crystal, theory, remark, work per unit area to separate the interface into two free surfaces [J/m2]
CoSn2(110)/Ba2BiSbO6(10-11) junction, ML-r²SCAN+rVV10, this method failed a lab check, 1.0